At the ML-r2SCAN+rVV10 with HSE06 band edges level, a film of β-BaCu4S3(011) on rhombohedral AlF3(10-14), coincidence cell 2 shows an Ev(BaCu4S3) - Ev(AlF3) of 6.77 eV.
According to ML-r2SCAN+rVV10 with HSE06 band edges, P4mm BaTiO3(110) on P42/mnm MgTa2O6(100) has an Ev(BaTiO3) - Ev(MgTa2O6) of 0.25 eV.
At the ML-r2SCAN+rVV10 with HSE06 band edges level, Fm-3m LiF(100) on Pa-3 ZnSe2(100) shows an Ev(LiF) - Ev(ZnSe2) of -4.21 eV.
According to ML-r2SCAN+rVV10 with HSE06 band edges, P-31m CdAs2O6(10-10) on Fm-3m BaF2(111) has an Ev(CdAs2O6) - Ev(BaF2) of 0.38 eV.